Estimates, from a fitted model

Columns: ML-estimated thermal conductivity [W/(m K)]; ML-estimated volume per atom [Å³]; ML-estimated energy of formation [eV/atom]; ML-estimated Young's modulus [GPa]; ML-estimated Debye temperature [K]
VIn₃Ge: 1.8, 21, -0.07, 104, 230
Nb3.5Si0.5: 11, 17.5, -0.21, 207, 330
BaGeAs₂: 2.4, 28, -0.68, 52, 210
BeP: 17, 13.0, -0.44, 200, 730
Ga₅Y₃S₁₂: 2.2, 22, -1.47, 77, 320
SmCsS₂O₈: 1.5, 15.2, -2.36, 50, 290
Cd₁.₀₀₄Mg₀.₉₈₂Fe₀.₀₁₁Mn₀.₀₀₃Ge₁.₉₄As₀.₀₆O₆ (space group R3̄, #148): 4.9, 11.6, -2.10, 160, 490
In₀.₅Sn₀.₅Te: 0.77, 31, -0.33, 44.1, 170